1. FeCrO3 (Pna21): ML-r2SCAN+U+rVV10 static k value 16.3
2. MgNb2O6 (Pbcn), (211) surface: ML-r2SCAN+rVV10 surface energy γ 1.34 J/m2
3. film of Y<sub>5</sub>Sn<sub>3</sub> on F-terminated diamond(110): ML-r2SCAN meta-GGA interface energy per unit area -4.92 J/m2
4. Ba<sub>4</sub>Mo<sub>2</sub>TcO<sub>12</sub> (P6<sub>3</sub>mc): ML-r2SCAN+U static k value 24.5
5. film of W<sub>2</sub>B on In<sub>2</sub>AsP(001): ML-r2SCAN with HSE06 band edges (remark: this method failed a lab check) n-type SBH -0.02 eV
6. ZrCuZn<sub>5</sub>(001) (P4/mmm): ML-r2SCAN meta-GGA surface energy γ 1.38 J/m2
7. Sr<sub>2</sub>CuGe<sub>3</sub> (Fmmm): ML-r2SCAN meta-GGA ω<sub>p</sub> 1.67 eV
8. monolayer PdSe<sub>2</sub> on an AuAl<sub>2</sub>(111) electrode: ML-r2SCAN+rVV10 with HSE06 band edges (remark: this method failed a lab check) n-type SBH 0.93 eV
9. GaP/In0.25Ga0.75As0.0625P0.9375 on GaP(001): ML-HSE06 + SOC (remark: this method failed a lab check) band offset VBM(GaP) − VBM(In<sub>0.25</sub>Ga<sub>0.75</sub>As<sub>0.0625</sub>P<sub>0.9375</sub>) -0.19 eV
10. Nb<sub>3</sub>Te<sub>4</sub>O<sub>2</sub> (Cm): ML-r2SCAN+rVV10, quasi-harmonic to first order r2SCAN-calculated average linear thermal expansivity at T = 300 K 11.8 10⁻⁶/K
11. Zr<sub>2</sub>Sc<sub>2</sub>Si<sub>2</sub>O<sub>11</sub> (P2<sub>1</sub>): ML-r2SCAN+rVV10 isotope-pure κ<sub>ph</sub> at T = 300 K, averaged over directions (BTE, r2SCAN) 4.6 W/m-K
12. TmTa5B12 (R-3m), Ta and Tm on each other's sites, charge: 0: ML-r2SCAN meta-GGA formation energy of a close antisite pair 1.32 eV
13. Mg<sub>6</sub>Cd<sub>3</sub>Pd (P2<sub>1</sub>/m): ML-r2SCAN meta-GGA compression modulus 54 GPa
14. film of YInO<sub>3</sub>(11-20) (P6<sub>3</sub>cm) on Ba<sub>3</sub>P<sub>2</sub>O<sub>8</sub>(01-15) (R-3m): ML-r2SCAN+rVV10 with HSE06 band edges band offset VBM(YInO<sub>3</sub>) − VBM(Ba<sub>3</sub>P<sub>2</sub>O<sub>8</sub>) 0.74 eV
15. Rb<sub>3</sub>NaZr<sub>2</sub>O<sub>6</sub> (C2/m): ML-r2SCAN meta-GGA hole effective mass m<sub>p</sub>* 3.7 m_0
16. amorphous Sn57Zn25Co18 oxide: ML-r2SCAN+rVV10 (remark: a learned potential made the glass) Young modulus 119 GPa
17. crystalline Hf3TaC4 on amorphous ZrO2: ML-r2SCAN meta-GGA (remark: a learned potential made the glass; this method failed a lab check) WF_eff 4.00 eV
18. Y<sub>2</sub>GeSe (I4<sub>1</sub>/amd): ML-r2SCAN meta-GGA predicted bandgap energy 0.00 eV
19. Au<sub>5</sub>Ir<sub>2</sub>Mg (P4/mmm): ML-r2SCAN meta-GGA compression modulus 177 GPa
20. SrYF<sub>5</sub> (C2/c), substitutional S impurity at the F site (S<sub>F</sub>): ML-r2SCAN with HSE06 band edges (remark: further charges may be stable) trap level E<sub>t</sub> − E<sub>v</sub> (0/1−) 4.47 eV
21. barium dititanate(010) (Cmcm): ML-r2SCAN meta-GGA IP 5.86 eV
22. amorphous Mo36In36Sn28 oxide: ML-r2SCAN+rVV10 (remark: a learned potential made the glass) density ρ 6.25 g cm⁻³
23. film of ZnGeP<sub>2</sub>(100) (I-42d) on ZnS(100) (F-43m): ML-r2SCAN+rVV10 with HSE06 band edges band offset VBM(ZnGeP<sub>2</sub>) − VBM(ZnS) 1.04 eV
24. RbK2TbV2O8 (#164), (01-11) surface plane, from the bulk band edges: ML-HSE06 hybrid DFT (remark: 4f levels left out) IP 6.50 eV
25. Hf<sub>2</sub>Pb<sub>2</sub>B (R-3m): ML-r2SCAN meta-GGA ω<sub>p</sub> 4.91 eV
26. Mg<sub>7</sub>Ag<sub>12</sub>Al(11-20) (R3m): ML-r2SCAN meta-GGA work function φ 4.09 eV
27. Al2In7Ga7Se3S14 (P2/c): ML-HSE06 hybrid DFT predicted bandgap energy 1.50 eV
28. Ag<sub>2</sub>ZnSiO<sub>4</sub>(001) (I-4): ML-r2SCAN+rVV10 surface energy γ 1.08 J/m2
29. Zr<sub>3</sub>Re<sub>2</sub>SiMo<sub>12</sub>(11-20) (P-3m1): ML-RPBE DFT-RPBE CO adsorption energy -2.11 eV
30. amorphous Mg61Te39: ML-r2SCAN+rVV10 (remark: a learned potential made the glass) density ρ 3.65 g cm⁻³
31. SrCuMn<sub>2</sub>O<sub>5</sub> (P2<sub>1</sub>2<sub>1</sub>2<sub>1</sub>): ML-r2SCAN+rVV10 static k value 14.9
32. BiAl0.5Sc0.5O3/Sr0.5Pb0.5SnO3 heterojunction, (001) orientation, at the in-plane lattice constant of LSAT: an ML model of a dielectric-dependent hybrid + SOC (remark: this method failed a lab check) band offset VBM(BiAl<sub>0.5</sub>Sc<sub>0.5</sub>O<sub>3</sub>) − VBM(Sr<sub>0.5</sub>Pb<sub>0.5</sub>SnO<sub>3</sub>) 0.10 eV